ML-r²SCAN+rVV10 and HSE06 predicts that rhombohedral KCeSe2 (R-3m, #166) has a total (electronic + ionic) dielectric constant of 10.6.